Values estimated by a neural network for possibly hypothetical materials (not calculations)

ML-r2SCAN+rVV10 gives CdSn2Bi2 [I4/mmm] (remark: probably metallic, and in good metals electrons carry most of the heat) a minimal lattice thermal conductivity (k_min) of 0.265 W/m·K. ML-r2SCAN meta-GGA predicts that Nd3Ru4Ge4 [I-43m] (remark: probably metallic, and in good metals electrons carry most of the heat) has a minimal lattice thermal conductivity (k_min) of 0.731 W/m·K. ML-r2SCAN+rVV10 predicts that Cu2ZnTe3 [Cc] (remark: probably metallic, and in good metals electrons carry most of the heat) has a minimal lattice thermal conductivity (k_min) of 0.413 W/m·K. ML-r2SCAN meta-GGA predicts that Ca2Ag3AuZn4 [P-4m2] (remark: probably metallic, and in good metals electrons carry most of the heat) has a minimal lattice thermal conductivity (k_min) of 0.454 W/m·K. ML-r2SCAN meta-GGA gives AgGaHfS4 [Imma] a minimal lattice thermal conductivity (k_min) of 0.650 W/m·K. ML-r2SCAN meta-GGA gives Sc3In2CuSnPd2 [P1] (remark: probably metallic, and in good metals electrons carry most of the heat) a minimal lattice thermal conductivity (k_min) of 0.771 W/m·K. ML-r2SCAN meta-GGA gives BaSrZnInFe2 [Amm2] (remark: probably metallic, and in good metals electrons carry most of the heat) a minimal lattice thermal conductivity (k_min) of 0.434 W/m·K. ML-r2SCAN meta-GGA gives Ca2Mn2Mg3 [C2/m] (remark: probably metallic, and in good metals electrons carry most of the heat) a minimal lattice thermal conductivity (k_min) of 0.710 W/m·K. ML-r2SCAN meta-GGA gives Zr3IrNi2 [P-3m1] (remark: probably metallic, and in good metals electrons carry most of the heat) a minimal lattice thermal conductivity (k_min) of 0.724 W/m·K. ML-r2SCAN meta-GGA predicts that MgZn6Pt [P-31m] (remark: probably metallic, and in good metals electrons carry most of the heat) has a minimal lattice thermal conductivity (k_min) of 0.732 W/m·K. ML-r2SCAN meta-GGA gives Sr2AlZn4Si3 [P-4m2] (remark: probably metallic, and in good metals electrons carry most of the heat) a minimal lattice thermal conductivity (k_min) of 0.87 W/m·K. ML-r2SCAN meta-GGA gives Mg4ScSn5 [P4/mmm] (remark: probably metallic, and in good metals electrons carry most of the heat) a minimal lattice thermal conductivity (k_min) of 0.455 W/m·K. ML-r2SCAN meta-GGA gives Li28Tm3BiRu4 [P3m1] (remark: probably metallic, and in good metals electrons carry most of the heat) a minimal lattice thermal conductivity (k_min) of 0.639 W/m·K. ML-r2SCAN meta-GGA predicts that Rb2PbCr2O8 [R-3m] has a minimal lattice thermal conductivity (k_min) of 0.666 W/m·K. ML-r2SCAN meta-GGA gives NaNS2O4F2 [C2/m] a minimal lattice thermal conductivity (k_min) of 0.617 W/m·K. ML-r2SCAN+rVV10 gives YSnF7 [P21] a minimal lattice thermal conductivity (k_min) of 0.95 W/m·K.